In place of calculations or measurements, all entries below give a machine-learned model's estimate of what the named method would yield. Some random noise has been added.

For a defect pair in monolayer MoSe2 with an extra Al atom on the monolayer next to the F-on-Se substitution, the neutral-pair binding energy expected from ML-HSE06 is 1.35 eV.
For the pairing energy (isolated neutral defects minus neutral pair, positive if bound) of one Nb atom adsorbed on the sheet next to the S adatom in monolayer WSe2, ML-HSE06 yields 2.7 eV.
The ML-HSE06 binding energy (cost of moving the two defects far apart, all species neutral) for interstitial Hf next to C on the O sublattice in zircon, ZrSiO4 is 6.47 eV.
For a system consisting of B occupying one Te site immediately neighbouring Pd occupying one Te site in monolayer MoTe2, the ML-HSE06 binding energy (cost of moving the two defects far apart, all species neutral) is 0.57 eV.
According to ML-HSE06, the binding energy (drop in energy from two distant neutral defects to one neutral pair) for the Co_i defect paired with a single Si atom replacing O at nearest-neighbour distance in SrTiO3 (I4/mcm) equals 2.8 eV.
Density functional theory with ML-HSE06 puts the defect binding energy (pair and separate parts all uncharged, positive means bound) for substitutional F on the O site and N on the O sublattice in adjacent positions in the quartz-type GeO2 lattice at 3.8 eV.
Q: What is the ML-HSE06 binding energy (drop in energy from two distant neutral defects to one neutral pair) for interstitial Ti and a single Te atom replacing F side by side in CaF2? A: about 5.28 eV.
ML-HSE06 predicts the pair binding energy for a complex of Ru on the Zn sublattice and an extra N atom between lattice sites at nearest-neighbour separation in ZnSe (remark: all defects neutral) to be 3.3 eV.
System: a pair of adjacent defects in polar orthorhombic HfO2 comprising Sc at a site normally held by Hf and Ru on the Hf sublattice; functional: ML-HSE06; defect binding energy (pair and separate parts all uncharged, positive means bound): 0.9 eV.
Checked the ML-HSE06 pair stabilization energy (energy saved by combining two neutral defects into a neutral complex) for the La_Sn substitutional defect paired with a single Sn vacancy at nearest-neighbour distance in SnO (P4/nmm) and got 0.2 eV.
Within the ML-HSE06 approximation, the defect binding energy (pair and separate parts all uncharged, positive means bound) for interstitial Co and vanadium at a site normally held by Si side by side in HfSiO4 (I41/amd) takes the value 1.64 eV.
With exchange and correlation described by ML-HSE06, the binding energy (neutral pair relative to its separate neutral parts, positive if bound) for Se substituting for N and a single Ta interstitial in adjacent positions in the cubic BN lattice is about 0.6 eV.
Result for an interstitial Cl atom with the Cd-on-Zn substitution as its nearest neighbour in zinc-blende ZnS, ML-HSE06 level, binding energy (drop in energy from two distant neutral defects to one neutral pair): about 1.1 eV.
The ML-HSE06 data give the pair binding energy (energy of the isolated neutral defects minus that of the neutral pair) for a vacancy left by a missing O atom and interstitial Au side by side in hafnon, HfSiO4 as 6.7 eV.
At the ML-HSE06 level, the pair stabilization energy (energy saved by combining two neutral defects into a neutral complex) for one Br atom in place of a host O atom with Bi occupying one O site as its nearest neighbour in Cu2O is 1.0 eV.
